# Approximate values from a learned model for real and hypothetical materials (not simulated directly)

formula & space group & method & result \\
\hline
CoRuP & Pnma & ML-r2SCAN meta-GGA & V/N 12 Å³ per atom \\
BaSe3Si & P2_1/c, No. 14 & ML-r2SCAN with spin–orbit coupling & valence-band spin splitting Δ_v 0.0 meV \\